{"formula": "Mg₃CrO₆", "sg": "R3̄, #148", "case": "T = 300 K", "xc": "ML-r²SCAN+U", "median velocity of the phonons responsible for heat conduction [km/s]": 4.27}